Estimates for ideal, clean interfaces

According to ML-estimated r²SCAN+rVV10, KO(111)/K2Se(111) has an ideal work of separation of 0.36 J m⁻².